Estimated by a model fitted to DFT

ML-HSE06 run on monoclinic ZrO2, Re on Zr's site next to a vacancy of Zr finished: charge-conserving binding energy for Re_Zr(+3) + v_Zr(0) → Re_Zr–v_Zr(+3) = 0.06 eV
estimated HSE06 run on SiGe, ordered as zinc blende (the real alloy is random), complex of Au on the Si sublattice and one Ga atom in place of a host Si atom at nearest-neighbour separation finished: equilibrium binding energy at the valence band's top = 0.19 eV
estimated HSE06 run on hexagonal La2O3 (P-3m1), nearest-neighbour pair of P substituting for La and a single Al atom replacing La finished: binding energy for all-neutral constituents = 0.5 eV
estimated HSE06 run on 3C-SiC, nearest-neighbor pair of substitutional Ga on the Si sublattice and a Be atom occupying a C site finished: pair binding energy for a Fermi level at the valence band's top = 1.46 eV
ML-estimated HSE06 run on wurtzite ZnO, Ge on Zn's site next to interstitial Li finished: association energy for Ge_Zn(0) + Li_i(+1) → Ge_Zn–Li_i(+1) = 0.09 eV
ML-predicted HSE06 run on hexagonal GaN, one O atom in place of a host N atom directly beside one Li atom in an interstitial position finished: pair binding energy at total charge +2 = -0.55 eV
ML-estimated HSE06 run on alpha-Al2O3 (R-3c), single N atom replacing O next to Se occupying one O site finished: complex binding energy for total charge +2 = 1.61 eV
ML-predicted HSE06 run on hafnon, HfSiO4, Zr on Si's site next to interstitial O finished: binding energy of the neutral pair = 0.61 eV
ML-estimated HSE06 run on monoclinic HfO2 (P21/c), Cd replacing a Hf atom beside substitutional Ag on the Hf sublattice finished: fixed-charge binding energy (q = -3) = 0.19 eV
surrogate HSE06 run on quartz-type GeO2, Cl interstitial beside Si on the Ge site finished: binding energy of the pair in charge state 0 = 0.21 eV
ML-predicted HSE06 run on silicon, Ga on the Si sublattice immediately neighbouring Pd at a site normally held by Si finished: binding energy of the pair in charge state +1 = 1.2 eV
surrogate HSE06 run on HfZrO4 (Pc), complex of a Zr atom occupying an O site and the Zr vacancy, an ordered alloy finished: energy gain upon Zr_O(-1) + v_Zr(-4) → Zr_O–v_Zr(-5) = 1.13 eV